Estimated by a model fitted to DFT

Formula & Symmetry & System & Method & Result \\
\hline
monoclinic HfO$_{2}$ & P2$_{1}$/c, no. 14 & Se-Lu pair ($\mathrm{Se_{O}}$–$\mathrm{Lu_{Hf}}$) & ML-HSE06 hybrid DFT & complex binding energy for $\mathrm{Lu_{Hf}}^{-1}$ + $\mathrm{Se_{O}}^{+8}$ -> ($\mathrm{Lu_{Hf}}$-$\mathrm{Se_{O}}$)$^{+7}$ (positive means attraction) 1.89 eV \\
α-Al$_{2}$O$_{3}$ & R$\bar{3}$c, no. 167 & vacancy-Mn pair ($\mathrm{Vac_{O}}$–$\mathrm{Mn_{Al}}$) & surrogate HSE06 hybrid DFT & complex binding energy for $\mathrm{Mn_{Al}}^{+1}$ + $\mathrm{Vac_{O}}^{+2}$ -> ($\mathrm{Mn_{Al}}$-$\mathrm{Vac_{O}}$)$^{+3}$ (positive means attraction) -0.46 eV \\